Surrogate-model predictions

surrogate DFT-HSE06 run on cubic AsGa, Mg_Ga–F_As complex (remark: shallow levels aren't counted) finished: trap level E_t − E_v (0/+) = 0.95 eV
ML-estimated DFT-HSE06 run on theta-Al2O3 (#12), Na_i–Cu_i complex (remark: shallow levels aren't counted) finished: trap level E_t − E_v (2+/3+) = 1.63 eV
ML-estimated DFT-HSE06 run on monoclinic HfO2 (#14), Cu_i–v_Hf complex (remark: shallow levels aren't counted) finished: trap level E_t − E_v (-/+) = 1.42 eV
ML-DFT-HSE06 run on m-O2Zr, Hf_Zr–Cl_O complex (remark: shallow levels aren't counted) finished: trap level E_t − E_v (-/0) = 5.03 eV